Estimates, from a fitted model

Columns: ML-estimated elastic stiffness c_44 [GPa]; ML-estimated atomic volume [Å³]
LiNbS3 22 18.86
LuFe3 67 14.90
Sb7In5Ga2 32 32.4
Mg0.99Mn0.01O2H2 22 8.19
Mo3Sb5.05Te1.95 75 22.5
PbMn0.18Nb0.82O3 51 13.78
Mg3Nb 50 20.1
CuAgSe2 14 21.2